The following values are all machine-learning estimates of the named functional's results, rather than calculations or measurements. Some random noise has been added.

[surrogate r2SCAN+rVV10] The interfacial work of separation for an interface holding 0.19 ML of Cr between Rh(111) and Sr-ended orthorhombic perovskite-type SrHfO3(101) (remark: this method failed a lab check: a work of adhesion's change between two substrates) is 2.2 J/m².
Note on one Cr atom in an interstitial position at an interface site in the Hf3Ge2/Si(001) stack (remark: an idealized interface): dopant segregation energy (positive if the dopant prefers the semiconductor interior to every interface site) with surrogate r2SCAN is -2.00 eV.
Using surrogate r2SCAN, we find that the segregation energy (negative when the best interface site is more stable than a site inside the semiconductor) for an extra Li atom between lattice sites placed at the BaGe6 (relaxed from COD 4341768)-on-Si(110) interface (remark: an idealized interface) is -0.91 eV.
Surrogate r2SCAN puts the interface segregation energy (referenced to the dopant inside the semiconductor, negative if the best interface site attracts it) for the Gd3Si5/SiGe(001) interface with one Al atom in an interstitial position (remark: an idealized interface) at -3.60 eV.
The short answer is that the surrogate r2SCAN interfacial segregation energy for In on the Ge sublattice located at the Ge(110)/TaSi2 boundary (remark: an idealized interface) is -0.6 eV.
For the binding energy of O at a site normally held by Si and an extra vanadium atom between lattice sites side by side in Si (remark: all defects neutral), surrogate HSE06 yields about 2.35 eV.
Within surrogate HSE06, the binding energy for a defect pair in SiGe (F-43m) with Ag at an interstitial site next to the In-on-Si substitution (remark: all defects neutral) comes to about 1.84 eV.
The surrogate r2SCAN dopant segregation energy (best interface site relative to the semiconductor interior, negative if the interface is preferred) for Te occupying one Si site at the buried interface of SrGe-covered Si(110) (remark: an idealized interface) is about -3.1 eV.
